compound & method & remark & Schottky barrier to the conduction band [eV] \\
\hline
Si (110)/HfNi$_{2}$Si$_{2}$ interface, with Ti segregation & ML-r2SCAN with HSE06 band edges & this method failed a lab check & 0.45 \\